At the ML-r2SCAN level, LaYIr2Sb2 (space group P-3m1) shows a R(650 nm) of 44 %.
According to ML-r2SCAN+U, SrYCoNbO6 (space group Pc) has a largest magnetic moment from the spin density integrated over an atomic sphere of 2.6 μ_B.
According to ML-r2SCAN+rVV10, Zn3VSe4 (space group P-43m) has a magnetic moment per atom of 0.28 Bohr magnetons per atom.
According to ML-r2SCAN, KBaBiHgO6 (space group F-43m) has a R(633 nm) of 21 %.
According to ML-HSE06, Sr2GeB4Mo3O15 (space group P-1) has a predicted minimum direct band gap of 2.2 eV.
At the ML-r2SCAN+rVV10 level, Cs2KNaI4 (space group P2/m) shows a cohesive energy with SOC of 2.7 eV atom⁻¹.
At the ML-r2SCAN with HSE06 band edges level, Sc vacancy in Ag2InScS4 (space group I-4) (in the growth that favours it most) (remark: further charges may be stable) shows a formation energy at the VBM for charge state +2 of 1.2 eV.
At the ML-r2SCAN level, Ba2Ga4FeSi13B (space group P6/mmm) shows a largest principal value of ωp of 3.2 eV.